Machine-learning estimates, not calculations

Pm-3m NbRh3(110) on C2/m Hf2Te(001)
functional: ML-estimated r2SCAN+rVV10
work of separation: 2.96 J/m²